crystal & space group & case & method & remark & result \\
\hline
O1 Zr3(11-20) slab & R-3c, #167 & - & an ML model of the study of adsorption in HSE06+D4 (starting from r2SCAN's structures) & - & N adsorption energy (HSE06+D4) -3.11 eV \\
Cu2 S1 Sb1(10-11) slab & P-3m1, #164 & - & ML-DFT (r2SCAN) & - & surface energy γ 0.28 J m⁻² \\
In$_{0.75}$Ga$_{0.25}$As$_{0.4375}$P$_{0.5625}$–AlP$_{0.1875}$As$_{0.8125}$ heterointerface (substrate: GaAs(001)) & - & - & ML-HSE06 + SOC & this method failed a lab check & VBM of In$_{0.75}$Ga$_{0.25}$As$_{0.4375}$P$_{0.5625}$ relative to AlAs$_{0.8125}$P$_{0.1875}$ 0.55 eV \\
Fd-3m magnesium aluminate (110)/P6$_{3}$mc zinc oxide (0001)B interface, fit 2 & - & - & ML-r2SCAN+rVV10 & this method failed a lab check & work of interfacial separation 2.41 J m⁻² \\
interface between thallium(0001) and 4H-structured silicon carbide (10−10) & - & - & ML-r2SCAN+rVV10 with HSE06 band edges & - & φ$_{Bn}$ 1.71 eV \\
Se6 Si1 Sn4 & Cc, #9 & - & ML-r2SCAN+rVV10 & - & estimated band gap 1.13 eV \\
ordered Ba$_{0.5}$Ca$_{0.5}$MnO$_{3}$ & Cc, #9 & - & ML-hybrid DFT (HSE06) & - & estimated band gap 2.84 eV \\
Ga1 H1 O2(10-10) slab & P6$_{3}$/mmc, #194 & from the bulk band edges & ML-hybrid DFT (HSE06) & - & valence band maximum below the vacuum level 8.35 eV \\
Ta$_{3}$In electrode on a-HfO$_{2}$, with 7 interfacial O atoms per nm² & - & - & ML-DFT (r2SCAN) & a learned potential made the glass; this method failed a lab check & effective metal work function 4.11 eV \\
R-3m bismuth telluride (0001)/P-3m1 Ag$_{2}$BaS$_{2}$(0001) heterostructure & - & - & ML-r2SCAN+rVV10 with HSE06 band edges & - & VBM of Bi$_{2}$Te$_{3}$ relative to Ag$_{2}$BaS$_{2}$ -0.20 eV \\
GaSb$_{0.625}$As$_{0.375}$–indium phosphide heterointerface (substrate: InAs$_{0.25}$P$_{0.75}$(001)) & - & - & ML-HSE06 + SOC & this method failed a lab check & CBM of InP relative to GaAs$_{0.375}$Sb$_{0.625}$ -0.17 eV \\
non-crystalline Mo$_{48}$Zn$_{17}$Sb$_{35}$ (at.%) & - & - & ML-r2SCAN+rVV10 & a learned potential made the glass & dens. 8.17 g/cm³ \\